Approximate values from a learned model (not first-principles results):

formula & symmetry & case & functional & remark & result \\
\hline
Cu3AgO2 & #72 & - & ML-r²SCAN & - & bulk elastic modulus 94 GPa \\
a-Ga–Ge–As–Se (10 at.% Ga, 18 at.% Ge, 28 at.% As and 44 at.% Se) & - & - & ML-r2SCAN+rVV10 & a learned potential made the glass & material density 4.65 g cm⁻³ \\
Cr2AlC(0001) contact to Li3Sb(110), lattice match 2 & - & - & ML-r2SCAN+rVV10 with HSE06 band edges & this method failed a lab check & Schottky barrier Φ_n 0.16 eV \\
CsK2HoP2O8 & #164 & Ca incorporated on the Ho sublattice & ML-r2SCAN with HSE06 band edges & further charges may be stable; 4f levels left out & acceptor ionization energy (−1/0) 1.59 eV \\
In3SiBi4 & P-43m & (210) surface & ML-r2SCAN+rVV10 & - & surface energy σ 0.44 J/m² \\
Cu(111) on AlF3(01−12) (rhombohedral trifluoride structure) & - & - & ML-r2SCAN+rVV10 with HSE06 band edges & - & Schottky barrier Φ_n 2.03 eV \\
CoSi2(111)/1L-MoSe2 & - & - & ML-r2SCAN+rVV10 & - & unrelaxed interfacial cleavage energy 0.40 J/m² \\
Na0.5K0.5TaO3–PbTi0.5Sn0.5O3 heterointerface, (001) orientation, at the in-plane lattice constant of PbSnO3 & - & - & an ML model of a dielectric-dependent hybrid + spin-orbit coupling & this method failed a lab check & ΔE_c (second layer relative to the first layer) 0.24 eV \\
Yb2Ni3Ga5 & Ibam & - & ML-r²SCAN & - & predicted energy band gap 0.00 eV \\
amorphous silicon-boron-carbon (81 at.% Si, 7 at.% B and 12 at.% C, density 2.176 g/cm³) & - & - & ML-r2SCAN+rVV10 & a learned potential made the glass & formation energy 0.35 eV atom⁻¹ \\
TaB2O5H & #144 & - & ML-r²SCAN & - & predicted energy band gap 3.98 eV \\
K2PdF6 (potassium hexafluoropalladate(IV)) & #136 & - & ML-r²SCAN & - & m_h 10.5 m0 \\